Surrogate-model predictions for real and hypothetical materials (not calculations)

Calculations on SmAsO4 (space group P21/c) with ML-r2SCAN yield an electronic permittivity of 3.56.
With ML-HSE06, on the structure from r²SCAN, we obtain for Sn2NaDyO6 (space group Pmc2_1, #26) an electronic permittivity in HSE06 of 3.76.